Calculated results with some random noise added

Compound  Space group  Case  Method  Remark  Result
HfO2  Pca21  W on Hf's site  approximate HSE06  -  (3−/−) level relative to the valence band maximum 5.09 eV
β-Si3N4  P63/m, No. 176  Si_{N}–P_{Si} center  approximate HSE06  P_Si–Si_N(-1) can rearrange into a lower defect; P_Si–Si_N(-2) can rearrange into a lower defect; P_Si–Si_N can rearrange into a lower defect  (2−/−) level relative to the valence band maximum 4.83 eV
Ge-I  -  F_{i}–B_{Ge} center  approximate HSE06  -  (2−/0) level relative to the valence band maximum 0.63 eV
h-BN  -  N_{B}  approximate HSE06  -  (0/+) level relative to the valence band maximum 2.17 eV
w-AlN  -  C_{N}–Be_{Al} center  approximate HSE06  -  (−/0) level relative to the valence band maximum 1.41 eV
hexagonal GaN  -  Ca_{Ga}–C_{N} center  approximate HSE06  -  (2−/−) level relative to the valence band maximum 2.72 eV
theta-Al2O3  -  V_{O}–Si_{Al} center  approximate HSE06  -  (0/+) level relative to the valence band maximum 5.61 eV
tetragonal rutile SnO2  -  V_{O}–Ga_{Sn} center  approximate HSE06  -  (+/2+) level relative to the valence band maximum 0.72 eV
wurtzite ZnO  P63mc  Si on Zn's site next to a vacancy of O  approximate HSE06  Si_Zn–v_O(+4) may not be converged  (2+/4+) level relative to the valence band maximum 1.46 eV
α-quartz SiO2  P3221  Ga on Si's site next to Hf on Si's site  approximate HSE06  Ga_Si–Hf_Si(+1) has rearranged away from the named sites; Ga_Si–Hf_Si(0) has rearranged away from the named sites; the host may rearrange around Ga_Si–Hf_Si(+1)  (0/+) level relative to the valence band maximum 0.1 eV
bromellite (BeO)  -  Li_{Be}–Li_{Be} center  approximate HSE06  -  (0/+) level relative to the valence band maximum -0.19 eV
zinc-blende GaSb  F-43m  Si on Sb's site next to a vacancy of Ga  approximate HSE06  Si_Sb–v_Ga can rearrange into a lower defect  (3−/2−) level relative to the valence band maximum 0.58 eV